Surrogate-model predictions

compound; case; method; remark; result
wurtzite GaN; Ga interstitial immediately neighbouring F at a site normally held by N; ML-HSE06; shallow levels aren't counted; transition level above valence band (+1/0) 3.02 eV
monoclinic ZrO2; Al on the Zr sublattice with the Zr monovacancy as its nearest neighbour; ML-predicted HSE06; shallow levels aren't counted; position of the 0/-1 level above the VBM 1.21 eV